According to ML-r²SCAN+rVV10, C7H6Br2As4Cu in P21/c has a mean electron mass of 3.4 electron masses.

At the ML-DFT (r2SCAN) level, BiCaLaO5Ra in P4bm shows a mean electron mass of 0.52 electron masses.

At the ML-r²SCAN+U level, C2CuMnO9Rh in P-1 shows a mean electron mass of 6.0 electron masses.

According to ML-DFT (r2SCAN), Sb3AsPb4O13 in F-43m has a mean electron mass of 0.42 electron masses.

At the ML-DFT (r2SCAN) level, EuReH9 (europium rhenium hydride) in P63/mmc shows a mean electron mass of 1.07 electron masses.

According to ML-r²SCAN+U, CoMnB2O5 in P-1 has a mean electron mass of 18.6 electron masses.

According to ML-r²SCAN+rVV10, C20H20Re2CoBr4O10 in P-1 has a mean electron mass of 16.4 electron masses.

At the ML-r²SCAN+rVV10 level, Na2Cr2HfS6 (sodium chromium hafnium sulfide) in C2/m shows a mean electron mass of 1.79 electron masses.